Machine-learning estimates, not calculations

## Pm3̄m YbPd (110) covered by P6/mmm SrAg₅ (0001)
ML-predicted r2SCAN+rVV10 results
work of separation: 2.09 J/m²

## CuPd(110) on PbWO4(001) (scheelite structure)
ML-predicted r2SCAN+rVV10 results
remark: this method failed a lab check: a work of adhesion's change between two substrates
work of separation: 0.9 J/m²

## I4̄2d CuAlTe₂ (110) covered by Cmcm ScGe (010)
ML-predicted r2SCAN+rVV10 results
remark: this method failed a lab check: work of separation
work of separation: 0.97 J/m²

## P6422 TaSi2(10-10) on I4/mcm CuAl2(101)
ML-predicted r2SCAN+rVV10 results
work of separation: 2.95 J/m²

## Ima2 Ca₂Al₂O₅ (010) covered by P6₃/mmc V₂AlC (0001)
ML-predicted r2SCAN+rVV10 results
remark: this method failed a lab check: work of separation
work of separation: 2.4 J/m²

## Fm3̄m LaH₂ (111) covered by Pm3̄m MgAu (111)
ML-predicted r2SCAN+rVV10 results
work of separation: 1.68 J/m²

## P3̄1m Ta₂N (101̄0) covered by Imm2 Cu₂SnTe₃ (010)
ML-predicted r2SCAN+rVV10 results
work of separation: 1.98 J/m²

## P4/mmm MnGa (001) covered by Cmcm CaAg (001)
ML-predicted r2SCAN+rVV10 results
work of separation: 2.24 J/m²

## Pnnm Pd₂B (110) covered by Pm3̄m CoAl (110)
ML-predicted r2SCAN+rVV10 results
work of separation: 3.04 J/m²

## Sr-terminated SrMoO₃ (001)–Ni (001) interface
ML-predicted r2SCAN+rVV10 results
remark: this method has passed no lab check, and failed one on pairs that react
work of separation: 1.47 J/m²

## Pm3̄n V₃Si (100) covered by C2/m NbAs₂ (001)
ML-predicted r2SCAN+rVV10 results
work of separation: 4 J/m²

## Pbam Bi₂Al₄O₉ (010) covered by P6̄2m TaN (101̄0)
ML-predicted r2SCAN+rVV10 results
remark: this method failed a lab check: work of separation
work of separation: 2.11 J/m²